crystal  method  remark  predicted Tauc gap energy E$_{T}$ [eV]
Fe$_{0.62}$Ge$_{0.38}$ glass  ML-r²SCAN with HSE06's shift  a learned potential made the glass; this method failed a lab check  2.56
amorphous Si$_{0.42}$La$_{0.34}$B$_{0.24}$O$_{1.71}$  ML-r²SCAN with HSE06's shift  a learned potential made the glass; this method failed a lab check  6.49